| Formula | Space group | Theory | Maximum ρλ over the transport axes [×10⁻¹⁶ Ω m²] |
|---|---|---|---|
| RhCoP6 | C2/m | ML-r2SCAN+rVV10 | 480 |